Compound	Space group	Theory	Result
triclinic Ca2GaMoO6 (calcium gallium molybdenum oxide)	P-1	ML-r2SCAN+U	pressure coefficient of the band gap dE_g/dP -5 meV/GPa
In4Cu	I4/m	ML-r2SCAN meta-GGA	E_coh per atom 2.63 eV atom⁻¹